Please note that all values here are machine-learned estimates of the indicated method's results, not actual calculations or measurements. Some random noise has been added.

Property: relaxed work of separation (impurity left on the energetically preferred surface); system: Ni(001) on Mg-terminated KMgF<sub>3</sub>(001) with silicon impurities at 3.8e14 cm⁻² where the two meet (remark: not checked against measurements); surrogate DFT (r2SCAN) value: 0.5 J/m².
The relaxed work of separation (cost per unit area of detaching the film, with the impurity on the more favourable face) obtained with surrogate r2SCAN+rVV10 for Pd(001) bonded to polar orthorhombic hafnia-structured HfO<sub>2</sub>(210) with 13.1 atoms/nm² of hydrogen in between (remark: this method failed a lab check: a work of adhesion's change between two substrates) is 0.9 J/m².
According to surrogate hybrid DFT (HSE06), the pairing energy for neutral defects (energy released on pairing) for interstitial Ni next to interstitial S in alpha-quartz GeO2 (P3121) equals about 4.0 eV.
The surrogate hybrid DFT (HSE06) number for the binding energy of the complex for neutral defects (energy released on pairing) of interstitial Na next to interstitial Pt in zinc-blende SiGe (F-43m, an ordered alloy) is 1.4 eV.
Here the incremental interstitial binding energy for a vacancy decorated with three Sb on adjacent substitutional sites in diamond cubic Si (#227) with the palladium interstitial attached (remark: all defects neutral) is given by surrogate hybrid DFT (HSE06) as 1.9 eV.
Density functional theory with surrogate hybrid DFT (HSE06) puts the binding energy for neutral defects (positive = bound) for C on Si's site next to interstitial Al in zinc-blende SiGe (F-43m, an ordered alloy) at 0.9 eV.
The surrogate hybrid DFT (HSE06) functional places the binding energy Eb for neutral defects (isolated defects minus complex) for a substitutional Ti atom neighboring an interstitial Ag atom in α-Ge at 1.93 eV.
With exchange and correlation described by surrogate r2SCAN+rVV10, the relaxed adhesion energy (work per area to split the interface, minimized over which surface keeps the impurity) for Cr(110) deposited over 7.4 atoms of magnesium per square nanometre on N-terminated tungsten carbide-structured TaN(0001) (remark: this method has passed no lab check, and failed one on pairs that react) is 2.5 J/m².
For a vacancy decorated with two Ge on adjacent substitutional sites in elemental silicon-I after capturing one molybdenum atom in an interstitial position, the sequential binding energy (energy with which the preformed neutral cluster holds one further neutral interstitial) expected from surrogate hybrid DFT (HSE06) is 3.1 eV.
If you need the binding energy for neutral defects (isolated defects minus complex) for the S_Se-S_Se associate in 2H-WSe2, surrogate hybrid DFT (HSE06) gives 0.56 eV.
Surrogate hybrid DFT (HSE06) incremental binding energy (separate cluster and interstitial minus the combined complex, all neutral) for the CV cluster in Si after capturing an extra manganese atom between lattice sites: about 4.06 eV.
With surrogate hybrid DFT (HSE06), the binding energy (positive if they attract) (between neutral defects) for the Co_Zr-Nb_Zr associate in monoclinic ZrO₂ (P2₁/c, No. 14) is 4.2 eV.
